Surrogate-model predictions

At the ML-estimated HSE level, Te on C's site next to Zn on C's site in C (space group Fd-3m) (remark: shallow levels aren't counted) shows a donor level (+/0) above E$_{v}$ of 2.1 eV.
According to surrogate HSE, the (Cu$_{i}$–Cu$_{i}$) defect complex in monoclinic hafnium dioxide (space group P2$_{1}$/c) (remark: shallow levels aren't counted) has a transition level (2+/0) above E$_{v}$ of 4.41 eV.
According to ML-predicted HSE, B on Al's site next to Re on Al's site in alpha-Al2O3 (space group R-3c) (remark: shallow levels aren't counted) has a donor level (+/0) above E$_{v}$ of 4.6 eV.
According to ML-predicted HSE, the (Co$_{i}$–Al$_{Zr}$) defect complex in monoclinic zirconium oxide (remark: shallow levels aren't counted) has a donor level (+/0) above E$_{v}$ of 3.08 eV.